compound; symmetry; case; functional; result
cubic SnTe (100)/cubic LaP (100) heterointerface, lattice match 2; -; -; ML-r2SCAN+rVV10 with HSE06 band edges; band offset VBM(SnTe) − VBM(LaP) 0.56 eV
Cu5Sn4; C2/m, no. 12; interchange of one Cu atom and one Sn atom, charge: 0; ML-r²SCAN; energy cost of swapping two nearby atoms 1.12 eV